Estimated by a model fitted to DFT

m-HfO2, substitutional Be on the Hf site adjacent to a F interstitial defect by ML-predicted HSE06 → binding energy of the complex for Be_{Hf}^{2-} + F_{i}^{1-} ⇌ (Be_{Hf}–F_{i})^{3-} (positive = bound) 0.06 eV
3C-SiC in F-43m, Be on Si's site next to Sn on C's site by ML-HSE06 → binding energy of the complex for Be_{Si}^{0} + Sn_{C}^{2+} + h⁺ ⇌ (Be_{Si}–Sn_{C})^{3+} (positive = bound) 3.25 eV
sapphire (Al2O3), substitutional Mg on the Al site adjacent to a Co interstitial defect by ML-HSE06 (remark: shallow levels aren't counted) → E(1−/2−) - E_VBM 7.59 eV